Estimates, from a fitted model

Table. ML-estimated H_V [GPa].
Ti₂Al₀.₉₁Sn₀.₀₉O is 3.95
Ta₀.₀₉V₀.₉₁C is 31.9
Cs₂CuNbO₄ is 2.79
Ga₅La₃O₁₂ is 10.2
CoHfNb is 8.1
tetragonal Zr₁.₃₅Ni₂Pt₁.₆₅ (P4₂/mnm) is 6.1
Ga2Ni is 4.44
hexagonal Al₃C₃Tm (P6₃/mmc) is 12.2
CuMo2Au (Fm-3m) is 4.39
NiHgO2 is 4.00
GdMn₂P₂ is 5.4
Al₂Co₃Si₃ is 11.1
cubic Cr₂OTi₄ (Fd3̄m) is 8.3
tetragonal Ge₃Ta₅ (I4/mcm) is 9.5
Pt5.1Rh0.9 is 0.83
P₆Tm is 6.3